Surrogate-model predictions

Compound & System & Functional & Remark & (−1/−3) CTL below the CBM [eV] \\
\hline
low quartz (silica) & Be dopant on a Si site paired with a Sb dopant on a Si site & ML-HSE & shallow levels aren't counted & 1.23 \\